Estimated by a model fitted to DFT

## ferroelectric orthorhombic hafnia, Fe–C defect pair (Fe_Hf–C_O)
ML-predicted HSE06 results
binding energy (positive if they attract) (C_O(-2) + Fe_Hf(-2) → C_O–Fe_Hf(-4)): -0.65 eV